Rough figures, taken from calculations and perturbed at random

Compound; Symmetry; System; Theory; Result
ZrO2; P21/c; -3 state of Nb_Zr + V_Zr complex, monoclinic; approximate HSE06; migration barrier (along [0 0 1]) 2.63 eV
4H-SiC; -; Al on Si's site next to P on Si's site; approximate HSE06; energy released by the reaction Al_Si(-1) + P_Si(+1) → Al_Si–P_Si(0) 0.49 eV